Predictions of a model fitted to DFT for possibly hypothetical materials (not first-principles results)

* Hf₂Pd₉Sb [P4/mmm], (103) surface: ML-r²SCAN direction-averaged surface stress (tensile positive) 2.05 N/m
* Sr₄As₂N [I4/mmm], (112) surface: ML-r²SCAN direction-averaged surface stress (tensile positive) 0.21 N/m
* ZnGeAs2 [I-42d], (001) surface: ML-r²SCAN+rVV10 direction-averaged surface stress (tensile positive) 0.94 N/m
* Hf6Al2Co [Fm-3m], (110) surface: ML-r²SCAN direction-averaged surface stress (tensile positive) 1.72 N/m
* Rb2Se2 [P-62m], (20-21) surface: ML-r²SCAN+rVV10 direction-averaged surface stress (tensile positive) 0.03 N/m
* Li₃BaMnN₃ [R-3], (21-34) surface: ML-r²SCAN direction-averaged surface stress (tensile positive) 0.69 N/m
* CdMn₃O₇ [R-3], (0001) surface: ML-r²SCAN+U direction-averaged surface stress (tensile positive) -0.25 N/m
* InBO₂Se [Cmc2₁], (010) surface: ML-r²SCAN direction-averaged surface stress (tensile positive) 0.19 N/m
* YbIn₂As₂ [R-3m], (10-14) surface: ML-r²SCAN+rVV10 direction-averaged surface stress (tensile positive) 0.60 N/m
* KCa₄Fe₄Co₄P₈ [R-3m], (0001) surface: ML-r²SCAN direction-averaged surface stress (tensile positive) 0.51 N/m
* EuAu₂P₂ [I4/mmm], (001) surface: ML-r²SCAN direction-averaged surface stress (tensile positive) 0.86 N/m
* ScPo (scandium polonide) [Fm-3m], (100) surface: ML-r²SCAN direction-averaged surface stress (tensile positive) 1.64 N/m